ML estimates for possibly hypothetical materials (not first-principles results)

With ML-HSE06, we obtain for a (11-20) slab of FeGaF6 (space group R-3) (from the bulk band edges) an ionization energy of 12.06 eV. Calculations on LaPd2ScZn (space group I4mm) with ML-r2SCAN yield a bulk modulus of 88 GPa.